Properties predicted by machine learning for known or invented materials (not first-principles results).

[ML-r2SCAN meta-GGA] ZnAs2Se4 [Fd-3m], 300 K: median free path (heat carriers) = 22.7 nm
[ML-r2SCAN meta-GGA] RbAsSe3 [C2/m], 300 K: median free path (heat carriers) = 3.30 nm
[ML-r2SCAN+rVV10] Rb2SeBr4 [I4/mmm], 300 K: median free path (heat carriers) = 6.1 nm
[ML-r2SCAN+U] Ge3PtO8 [P63mc], 300 K: median free path (heat carriers) = 111 nm